We used a machine-learned model to estimate what the named method would give for every value below; these are not calculations or measurements. Some random noise has been added.

The ML-estimated DFT (r2SCAN) result for the energy of segregation (dopant at the optimal interface site minus dopant in the semiconductor) of the Ni interstitial at the SrSi/Ge(001) interface (remark: an idealized interface) is -2.10 eV.
If ML-estimated DFT (r2SCAN) is used for a single Na interstitial sitting between the Cu3Se2 film and the Si(001) surface (remark: an idealized interface), the resulting bulk-to-interface transfer energy (dopant energy at the best interface site minus that in the semiconductor) is -2.64 eV.
The value we adopt for the ML-estimated DFT (r2SCAN) dopant segregation energy of a single B atom replacing Si at an interface site in the HfGe2/Si(110) stack (remark: an idealized interface) is -0.9 eV.
For the segregation energy (energy change on moving the dopant from inside the semiconductor to its most stable interface site) of the N_i defect where a-Ba0.8La0.2O1.1 meets Si(001) (remark: an idealized interface; a learned potential made the glass), ML-estimated DFT (r2SCAN) yields about -3.0 eV.
For Te occupying one Si site where a-La0.9Ga0.1O1.5 meets SiGe(001) (remark: an idealized interface; a learned potential made the glass), the ML-estimated DFT (r2SCAN) segregation energy (best interface site versus semiconductor bulk, negative values favour pile-up) is -1.5 eV.
Applied to an interstitial Nb atom sitting between the AuCu3 film and the Si(001) surface (remark: an idealized interface), ML-estimated DFT (r2SCAN) gives the best-site segregation energy as -1.3 eV.
Modelling substitutional Sb on the Si site at the interface of V3Ge on Si(111) (remark: an idealized interface) with ML-estimated DFT (r2SCAN), one finds that the interface segregation energy (lowest-energy interface site minus semiconductor bulk site) is about -0.5 eV.
For the solute segregation energy (energy with the dopant at its preferred interface site less that with it in the semiconductor) for Sc at an interstitial site located at the Si(111)/Li boundary (remark: an idealized interface), the ML-estimated DFT (r2SCAN) value is -0.3 eV.
The table lists the ML-estimated DFT (r2SCAN) best-site segregation energy (interface minus semiconductor interior) for the Ca/Si(001) heterointerface hosting one Na atom in an interstitial position (remark: an idealized interface) as about -1.15 eV.
For B at a site normally held by Si in the interfacial region of Hf5Ga3/Si(001) (remark: an idealized interface), we find the ML-estimated DFT (r2SCAN) segregation energy (final minus initial energy as the dopant leaves the semiconductor interior for the best interface site) to be -1.8 eV.
The ML-estimated DFT (r2SCAN) value of the segregation energy (minimum dopant energy over interface sites minus its energy within the semiconductor) for an interface between Ta5Si3 (relaxed from COD 1528331) and Ge(001) containing the N_Ge substitutional defect (remark: an idealized interface) is about -3.34 eV.
This section concerns Al on a host lattice site at the Si(001) face beneath a layer of ErAs (rock salt) (remark: an idealized interface), whose interface segregation energy (referenced to the dopant inside the semiconductor, negative if the best interface site attracts it) in ML-estimated DFT (r2SCAN) is -0.96 eV.
For an extra Cr atom between lattice sites at the junction of a-Ta0.7Ga0.3O2.2 and Si(001) (remark: an idealized interface; a learned potential made the glass), the ML-estimated DFT (r2SCAN) dopant segregation energy (positive if the dopant prefers the semiconductor interior to every interface site) is -0.5 eV.
Using ML-estimated DFT (r2SCAN), we find that the dopant segregation energy for one Mn atom in an interstitial position where TiGe2 meets Si(111) (remark: an idealized interface) is about -1.9 eV.
